Estimates for ideal, clean interfaces

When an orthorhombic Ca2Ga2O5 (010)/monoclinic Sr2B2O5 (101) junction is calculated with ML-r2SCAN+rVV10, the work of separation is 1.03 J m-2.
When Fm-3m Rh2P(100) on Pnma ZrPtGe(001) is calculated with ML-r2SCAN+rVV10, the work of separation is 4.34 J m-2.
We ran ML-r2SCAN+rVV10 on a CsCl-type LiTl (110)/tetragonal PtS (101) junction (remark: this method failed a lab check: work of separation) and found that its work of separation is 1.89 J m-2.
When Os (0001) bonded to Mo2B (101) is calculated with ML-r2SCAN+rVV10 (remark: this method has passed no lab check, and failed one on pairs that react), the work of separation is 5.39 J m-2.
When a Mn5Si3-type Y5Si3 (0001)/fcc Au (110) junction is calculated with ML-r2SCAN+rVV10, the work of separation is 3.77 J m-2.
When a tetragonal LaOCl (001)/orthorhombic SrHfO3 (010) junction is calculated with ML-r2SCAN+rVV10, the work of separation is 0.69 J m-2.
We ran ML-r2SCAN+rVV10 on a CrB-type NiB (111)/wurtz-stannite Cu2CdSiS4 (010) junction (remark: this method failed a lab check: work of separation) and found that its work of separation is 0.96 J m-2.
When CuPd (110) bonded to Ti-ended PbTiO3 (100) is calculated with ML-r2SCAN+rVV10 (remark: this method failed a lab check: a work of adhesion's change between two substrates), the work of separation is 1.35 J m-2.
When a cubic Nb3Ge (110)/NaCl-type ThGe (100) junction is calculated with ML-r2SCAN+rVV10, the work of separation is 2.76 J m-2.
We ran ML-r2SCAN+rVV10 on a cubic LaZn (110)/A15 Nb3Au (110) junction and found that its work of separation is 3.12 J m-2.
We ran ML-r2SCAN+rVV10 on Cu3Au(111) on ZrSiO4(100) (zircon structure) (remark: this method failed a lab check: a work of adhesion's change between two substrates) and found that its work of separation is 0.81 J m-2.
When Mg(0001) on CaO(110) (rock salt structure) is calculated with ML-r2SCAN+rVV10 (remark: this method failed a lab check: a work of adhesion's change between two substrates), the work of separation is 1.32 J m-2.